Machine-learning estimates, not calculations

Calculations on ScPdSb(110)/hexagonal GaN(112̄0) with ML-predicted r²SCAN+rVV10 yield an interface separation energy of 1.8 J/m^2.